Values estimated by a neural network for real and hypothetical materials (not simulated directly).

Calculations on Cu2O6ScTa (space group P2_1/m, No. 11) with ML-HSE06 yield a predicted SOC-corrected minimum direct gap of 3.31 eV. With ML-HSE06, we obtain for Ag2PbF6 (space group P42/mnm) a predicted SOC-corrected minimum direct gap of 1.81 eV. With ML-r²SCAN+rVV10, we obtain for La2Sn2O5 (space group P21/m) a predicted SOC-corrected minimum direct gap of 1.92 eV. Calculations on Cs3LaAc2S6 (space group P-1) with ML-HSE06 yield a predicted SOC-corrected minimum direct gap of 3.51 eV.